A fitted model's guesses (not simulated directly)

Ga2HfBr6 in P-31m
functional: ML-r²SCAN+rVV10
hole effective mass: 0.73 m_e

Ca2Ge in Fm-3m
functional: ML-r²SCAN
hole effective mass: 2.23 m_e